Estimated by a model fitted to DFT

compound & case & functional & remark & ε(-1/-2) measured down from the conduction band edge [eV] \\
\hline
bixbyite Y2O3 & C atom at an interstitial site beside a Ga_Y substitution & ML-predicted HSE06 & shallow levels aren't counted & 1.73 \\